According to ML-DFT (r2SCAN), lithium cobaltate [R-3m, rhombohedral] has a mean electron mass of 1.6 electron masses.

At the ML-r2SCAN+U level, Sr2CoO2I2 [P1, triclinic] shows a hole mass of 7 m_e.